# Predictions of a model fitted to DFT for real and hypothetical materials (not calculations)

Calculations on Ce(111) on Ta2C(01−11) (anti-CdI2 structure) with ML-r²SCAN+rVV10 (remark: this method failed a lab check) yield a W_sep of 3.20 J/m^2. Calculations on V(110) on SiO2(111) (α-cristobalite structure) with ML-r²SCAN+rVV10 (remark: this method failed a lab check) yield a W_sep of 1.79 J/m^2. With ML-r²SCAN+rVV10, we obtain for Pt3Sn(111) on Hf-ended SrHfO3(101) (orthorhombic perovskite structure) (remark: this method failed a lab check) a W_sep of 1.37 J/m^2. With ML-r²SCAN+rVV10, we obtain for TiN(001) on HfC(110) (rock salt structure) (remark: this method failed a lab check) a W_sep of 2.92 J/m^2. With ML-r²SCAN+rVV10, we obtain for Na(110) deposited on Nb2C(01−11) (anti-CdI2 structure) (remark: this method failed a lab check) a W_sep of 1.15 J/m^2. Calculations on Pd(001) deposited on TaN(10−10) (tungsten carbide structure) with ML-r²SCAN+rVV10 (remark: this method failed a lab check) yield a W_sep of 2.65 J/m^2. Calculations on Au(111) deposited on NaCl(110) (rock salt structure) with ML-r²SCAN+rVV10 (remark: this method failed a lab check) yield a W_sep of 0.48 J/m^2. With ML-r²SCAN+rVV10, we obtain for Al3Sc(111) on MgO(001) (rock salt structure) (remark: this method failed a lab check) a W_sep of 0.63 J/m^2. Calculations on Os(0001) on HfSi(210) (FeB structure) with ML-r²SCAN+rVV10 (remark: this method failed a lab check) yield a W_sep of 4.38 J/m^2. Calculations on Ni(001) deposited on Al-terminated AlB2(10−14) (aluminium diboride structure) with ML-r²SCAN+rVV10 (remark: this method failed a lab check) yield a W_sep of 3.90 J/m^2. Calculations on Co(0001) deposited on HfO2(110) (polar orthorhombic hafnia structure) with ML-r²SCAN+rVV10 (remark: this method failed a lab check) yield a W_sep of 1.76 J/m^2. Calculations on Na(110) deposited on W2C(111) (ζ-Fe2N structure) with ML-r²SCAN+rVV10 (remark: this method failed a lab check) yield a W_sep of 1.52 J/m^2. Calculations on Tl(0001) deposited on PdCoO2(01−12) (delafossite structure) with ML-r²SCAN+rVV10 (remark: this method failed a lab check) yield a W_sep of 1.33 J/m^2. With ML-r²SCAN+rVV10, we obtain for Re(0001) deposited on HfO2(100) (polar orthorhombic hafnia structure) (remark: this method failed a lab check) a W_sep of 1.76 J/m^2. With ML-r²SCAN+rVV10, we obtain for Sc(0001) deposited on Na2O(111) (antifluorite structure) (remark: this method failed a lab check) a W_sep of 0.80 J/m^2. With ML-r²SCAN+rVV10, we obtain for Al3Sc(111) deposited on C-terminated WC(0001) (tungsten carbide structure) (remark: this method failed a lab check) a W_sep of 5.41 J/m^2. With ML-r²SCAN+rVV10, we obtain for Al3Sc(111) deposited on La-terminated La2SiO5(010) (X1 oxyorthosilicate structure) (remark: this method failed a lab check) a W_sep of 1.02 J/m^2. Calculations on Al(001) deposited on Ti2N(111) (anti-rutile structure) with ML-r²SCAN+rVV10 (remark: this method failed a lab check) yield a W_sep of 2.44 J/m^2. With ML-r²SCAN+rVV10, we obtain for Na(110) deposited on Ta2O5(110) (B-type pentoxide structure) (remark: this method failed a lab check) a W_sep of 1.17 J/m^2. With ML-r²SCAN+rVV10, we obtain for TiN(001) on CaMoO4(001) (scheelite structure) (remark: this method failed a lab check) a W_sep of 0.91 J/m^2. Calculations on Hf(0001) on Y2SiO5(001) (X2 oxyorthosilicate structure) with ML-r²SCAN+rVV10 (remark: this method failed a lab check) yield a W_sep of 1.65 J/m^2. With ML-r²SCAN+rVV10, we obtain for CuZn(110) deposited on SrO(110) (rock salt structure) (remark: this method failed a lab check) a W_sep of 1.38 J/m^2. Calculations on Ce(111) deposited on GeO2(110) (rutile structure) with ML-r²SCAN+rVV10 (remark: this method failed a lab check) yield a W_sep of 3.08 J/m^2. With ML-r²SCAN+rVV10, we obtain for Pb(001) deposited on SiO2(100) (rutile structure) (remark: this method failed a lab check) a W_sep of 0.24 J/m^2.